A fitted model's guesses for known or invented materials (not calculations).

Calculations on Y9ScGa6Mo2Pt2 (P63mc) with ML-r²SCAN yield a universal anisotropy index (5G_V/GR + KV/KR − 6) of 0.129.
Calculations on Ir3N2 (Fdd2) with ML-r²SCAN yield a universal anisotropy index (5G_V/GR + KV/KR − 6) of 0.52.
Calculations on Ba2GaGeP (P21/m) with ML-r2SCAN+rVV10 yield a universal anisotropy index (5G_V/GR + KV/KR − 6) of 1.02.
Calculations on orthorhombic Al2CaGd15In3Te28 (Pnma) with ML-r2SCAN+rVV10 yield a universal anisotropy index (5G_V/GR + KV/KR − 6) of 0.263.
Calculations on rhombohedral AlLaO2 (R-3m) with ML-r²SCAN yield a universal anisotropy index (5G_V/GR + KV/KR − 6) of 0.51.
Calculations on Sc2CuSb4 (P-4m2) with ML-r²SCAN yield a universal anisotropy index (5G_V/GR + KV/KR − 6) of 0.53.
With ML-r2SCAN+U, we obtain for orthorhombic Mg4Mn2Nb (Pbcm) a universal anisotropy index (5G_V/GR + KV/KR − 6) of 1.16.
Calculations on hexagonal GaS5V2 (P63mc) with ML-r²SCAN yield a universal anisotropy index (5G_V/GR + KV/KR − 6) of 0.41.
Calculations on Mn3Cu (Cmcm) with ML-r²SCAN yield a universal anisotropy index (5G_V/GR + KV/KR − 6) of 1.86.
Calculations on cubic Ni4PdTi (F-43m) with ML-r²SCAN yield a universal anisotropy index (5G_V/GR + KV/KR − 6) of 0.035.
With ML-r²SCAN, we obtain for TiGa2 (Cmcm) a universal anisotropy index (5G_V/GR + KV/KR − 6) of 0.185.
Calculations on orthorhombic Si2Te2Zr5 (Cmce) with ML-r²SCAN yield a universal anisotropy index (5G_V/GR + KV/KR − 6) of 0.253.